Values estimated by a neural network for possibly hypothetical materials (not first-principles results):

[an ML model of a dielectric-dependent hybrid with spin–orbit coupling] β-Al0.5Ga1.5O3/β-AlIn0.5Ga0.5O3 on β-Al1.25Ga0.75O3(−201) (remark: this method failed a lab check): valence-band offset (β-Al0.5Ga1.5O3 minus β-AlIn0.5Ga0.5O3) = -0.35 eV
[an ML model of a dielectric-dependent hybrid with spin–orbit coupling] Sr0.5Ba0.5TiO3/KNbO3 heterostructure on a (001) SrTiO3 substrate (remark: this method failed a lab check): valence-band offset (Ba0.5Sr0.5TiO3 minus KNbO3) = 0.32 eV
[an ML model of a dielectric-dependent hybrid with spin–orbit coupling] LaY0.5Al0.5O3/Pb0.5Sr0.5TiO3 heterostructure on a (001) LaInO3 substrate (remark: this method failed a lab check): valence-band offset (LaAl0.5Y0.5O3 minus Sr0.5Pb0.5TiO3) = -0.89 eV
[an ML model of a dielectric-dependent hybrid with spin–orbit coupling] β-AlGa0.75In0.25O3/β-Ga2O3 heterostructure on a (−201) β-Al0.75Ga1.25O3 substrate (remark: this method failed a lab check): valence-band offset (β-AlIn0.25Ga0.75O3 minus β-Ga2O3) = -0.01 eV
[an ML model of a dielectric-dependent hybrid with spin–orbit coupling] PbZrO3/Sr0.5Ba0.5TiO3 heterostructure on a (001) Ba0.5Sr0.5Sn0.5Ge0.5O3 substrate (remark: this method failed a lab check): valence-band offset (PbZrO3 minus Ba0.5Sr0.5TiO3) = 0.65 eV
[an ML model of a dielectric-dependent hybrid with spin–orbit coupling] β-Ga1.5Al0.5O3/β-Al1.25In0.5Ga0.25O3 heterostructure on a (001) β-Al1.25In0.25Ga0.5O3 substrate (remark: this method failed a lab check): valence-band offset (β-Al0.5Ga1.5O3 minus β-Al1.25In0.5Ga0.25O3) = 0.06 eV
[an ML model of a dielectric-dependent hybrid with spin–orbit coupling] CaSnO3/PbTi0.25Ge0.75O3 on BiAlO3(001) (remark: this method failed a lab check): valence-band offset (CaSnO3 minus PbTi0.25Ge0.75O3) = -1.75 eV
[an ML model of a dielectric-dependent hybrid with spin–orbit coupling] Ca0.5Pb0.5Zr0.5Sn0.5O3/NaSb0.5Ta0.5O3 heterostructure on a (001) SrTiO3 substrate (remark: this method failed a lab check): valence-band offset (Ca0.5Pb0.5Zr0.5Sn0.5O3 minus NaTa0.5Sb0.5O3) = 1.57 eV